Surrogate-model predictions

Crystal  Space group  Case  Theory  Result
GeO2  -  Te_O bound to a nearest-neighbour O vacancy in the 0 charge state, rutile  estimated r2SCAN  migration barrier 3.83 eV
GaP  -  diffusing Ru interstitials carrying total charge +1, zinc-blende  estimated r2SCAN  rate-limiting migration barrier 0.93 eV
YOF  R-3m  Sn migration by the interstitial mechanism, rhombohedral, charge +4  ML-predicted r2SCAN  migration barrier 2.45 eV
4H-SiC  -  -2 state of Li_C–V_C pair  ML-r2SCAN  kinetic barrier to long-range diffusion 3.97 eV
BN  F-43m  interstitial Pd diffusion, zinc-blende, charge 0  ML-estimated HSE06  diffusion barrier 1.07 eV
β-Ga2O3  -  Cr_int^+1  ML-predicted r2SCAN  migration energy 0.34 eV
CdTe  -  +2 state of Ti in interstitial configuration, zinc-blende  ML-predicted r2SCAN  hopping barrier for long-range diffusion 0.81 eV
Sc2O3  Ia-3  interstitial As atom, q = -1, bixbyite  ML-predicted HSE06  long-range migration barrier 1.22 eV
zincblende AsB  F-43m, no. 216  vanadium diffusing interstitially, +1 charge state  ML-predicted HSE06  migration barrier 2.3 eV
In2O3  Ia-3  Y_i, q = +3, bixbyite  surrogate r2SCAN  migration barrier 1.71 eV
hafnon, HfSiO4  -  Pd in interstitial configuration with charge +1  estimated r2SCAN  migration energy 0.47 eV
ZrO2  -  vacancy-mediated Mn_Zr (V_Zr partner) with charge -3, monoclinic  ML-predicted r2SCAN  rate-limiting migration barrier 2.92 eV
HfO2  P21/c  +1 state of interstitial Ru, monoclinic  surrogate r2SCAN  activation energy for migration 3.11 eV
wurtzite ZnO  -  S(i)(-2)  surrogate r2SCAN  diffusion barrier 0.95 eV
Si  -  Si-site Re with an adjacent Si vacancy with charge -1, diamond-cubic  ML-predicted HSE06  migration enthalpy 2.23 eV
AlN  P63mc  Fe migration by the vacancy mechanism, wurtzite, on Al's site, paired with a vacancy of Al, charge -4  ML-predicted r2SCAN  activation energy for migration 2.26 eV
orthorhombic YF3  -  interstitially diffusing Co carrying total charge 0  ML-predicted HSE06  migration barrier 0.69 eV
SnO2  P42/mnm  Zr_int^+3, rutile  ML-predicted r2SCAN  migration barrier 1.14 eV
garnet Y3Al5O12  Ia-3d  interstitial vanadium diffusion, q=+5  estimated r²SCAN  migration barrier 1.48 eV
Al2O3  R-3c  0 state of the C interstitial, corundum  ML-HSE06  kinetic barrier to long-range diffusion 2.56 eV
SiO2  P3221  Pd in interstitial configuration with charge +2, α-quartz  estimated r2SCAN  rate-limiting migration barrier 0.46 eV
fluorite-type NiSi2  -  Na on the Ni site paired with a Ni vacancy  estimated r2SCAN  migration enthalpy 3.49 eV
wurtzite BeO  -  interstitial Ru atoms, q = +2  surrogate HSE06  migration energy 2.13 eV
C  -  mobile interstitial Pd [+2], diamond-cubic  ML-predicted HSE06  kinetic barrier to long-range diffusion 3.34 eV
Hf0.5Zr0.5O2 in hafnia's polar orthorhombic form, with Hf and Zr in alternate (001) planes  -  interstitial As atom carrying total charge +3  ML-predicted r2SCAN  diffusion barrier 2.1 eV
AlAs  -  vacancy-assisted F on As sites (with V_As) carrying total charge +1, zinc-blende  ML-HSE06  migration barrier 2.63 eV
zinc-blende GaAs  -  interstitial Hf atom carrying total charge +4  ML-predicted r2SCAN  migration enthalpy 2.31 eV
zircon, ZrSiO4  -  C_int(-2)  ML-estimated r2SCAN  kinetic barrier to long-range diffusion 1.24 eV
TiO2  I41/amd  P migration by the vacancy mechanism, anatase, on O's site, paired with a vacancy of O, charge +1  ML-r2SCAN  kinetic barrier to long-range diffusion 2.11 eV
zinc-blende ZnSe  -  Zr(i) with charge +2  ML-HSE06  kinetic barrier to long-range diffusion 1.39 eV
rock-salt TiC  -  vacancy-mediated Nb_C (V_C partner)  estimated r2SCAN  hopping barrier for long-range diffusion 4.77 eV
MgO  Fm-3m  Se_int, q = -2, rock-salt  ML-estimated r2SCAN  diffusion barrier 1.46 eV